Surrogate-model predictions

compound  system  functional  remark  ε(0/+1) − Ev [eV]
3C-SiC  silver substituting for silicon adjacent to a carbon-site vacancy  ML-HSE  shallow levels aren't counted  0.59